1. BaCa2W2Si2 [No. 166]: ML-r²SCAN Drude plasma frequency 2.32 eV
2. single-layer MoSe2/PdTe2: ML-r²SCAN+rVV10 unrelaxed work of adhesion 0.29 J m-2
3. K2CaZnP2 [No. 173]: ML-r²SCAN+rVV10 predicted bandgap 1.38 eV
4. A15 Nb3Te(100) grown on hexagonal Ru(0001): ML-r²SCAN+rVV10 (remark: this method failed a lab check) work of interfacial separation 4.35 J m-2
5. amorphous Nb0.5Ca0.5O1.5N0.17 on monolayer MoSe2: ML-r²SCAN with hybrid band edges (remark: a learned potential made the glass; this method failed a lab check) conduction band offset (barrier for electrons) 1.72 eV
6. non-crystalline Sb–Te (16 at.% Sb and 84 at.% Te): an ML model of a learned potential ρ 6.06 g cm⁻³
7. BaZr0.75Sn0.25O3/KTa0.5Nb0.5O3 heterojunction on GdScO3(001): an ML model of a dielectric-dependent hybrid + SOC (remark: this method failed a lab check) hole barrier from BaZr0.75Sn0.25O3 into KTa0.5Nb0.5O3 -0.24 eV
8. Y4AuO7 [C2/m]: ML-r²SCAN heat of formation -3.21 eV/atom
9. Ni4B3 deposited on BP(110): ML-r²SCAN energy per unit interface area 1.90 J m-2
10. GaAs/Al0.6875Ga0.3125P heterojunction on In0.5Al0.5As0.3125P0.6875(110): ML-HSE06 + SOC (remark: this method failed a lab check) electron barrier from GaAs into Al0.6875Ga0.3125P 0.09 eV
11. crystalline Ti3V/a-SiO2: ML-r²SCAN (remark: a learned potential made the glass; this method failed a lab check) effective work function (EWF) 3.69 eV
12. BaZrN2 [No. 129], K substituting for Ba (KBa): ML-r²SCAN with HSE06 band edges (remark: further charges may be stable) acceptor level (0/-) above Ev 0.00 eV